# Approximate values from a learned model for known or invented materials

| crystal | space group | system | theory | surface energy [J/m2] |
|---|---|---|---|---|
| trigonal Cr₂Ge | P31m | (101̄0) facet | ML-r2SCAN | 1.42 |
| orthorhombic Ga₂GeO₅ | Pnma | (011) facet | ML-r2SCAN | 0.90 |
| TiCrP2 | P4/mmm | (110) surface | ML-r2SCAN | 1.00 |
| MgTe2 | Pa-3 | (100) surface | ML-r2SCAN+rVV10 | 0.44 |
| tetragonal Ga₁₂NiRh₂Au₃ | I4̄m2 | (116) facet | ML-r2SCAN+rVV10 | 1.17 |
| orthorhombic Sc₆V₄GaP₅S₄ | Pmm2 | (111) facet | ML-r2SCAN+rVV10 | 1.49 |
| tetragonal K₈Ca₉Ta₆Si₅₅ | P4/m | (001) facet | ML-PBEsol | 0.78 |
| LiInS2 | R-3m | (01-15) surface | ML-r2SCAN | 0.41 |
| orthorhombic K₂Ag₂GeSe₄ | Fddd | (013) facet | ML-r2SCAN+rVV10 | 0.36 |
| Ca3Mg6Sc2Si14 | Pmm2 | (001) surface | ML-r2SCAN | 0.68 |
| triclinic LiBaAlO₃ | P1̄ | (11̄0) facet | ML-r2SCAN | 0.85 |
| orthorhombic Nb₂Ge | Pnnm | (100) facet | ML-r2SCAN | 2.30 |
| cubic Cs₂TlCuF₆ | Fm3̄m | (100) facet | ML-r2SCAN | 0.24 |
| cubic Ta₆WMnFe₈Sb₈ | F4̄3m | (111) facet | ML-r2SCAN | 1.91 |
| Au5IrSn2 | I4/mcm | (310) surface | ML-r2SCAN | 0.72 |
| trigonal Ca₇BeZn₁₆Sb₁₆ | P3m1 | (101̄2) facet | ML-r2SCAN | 0.46 |
| P3S7 | I4/mmm | (110) surface | ML-r2SCAN | 0.08 |
| orthorhombic LaPdSnGe | Cmcm | (010) facet | ML-r2SCAN | 1.02 |
| rhombohedral Ti₃Be₄C₅ | R3̄m | (101̄4) facet | ML-r2SCAN | 1.82 |
| BeTiO3 | I4/m | (100) surface | ML-r2SCAN | 0.76 |
| rhombohedral Ag₈TlGa₇O₁₆ | R3̄m | (112̄3) facet | ML-r2SCAN | 0.98 |
| beta-Zr₂N₂S | - | (101̄1) facet | ML-r2SCAN | 1.54 |
| monoclinic Ac₂ScMoO₆ | P2₁/c | (100) facet | ML-r2SCAN+U | 1.39 |
| orthorhombic Hf₃PtN | Cmcm | (011) facet | ML-r2SCAN | 2.16 |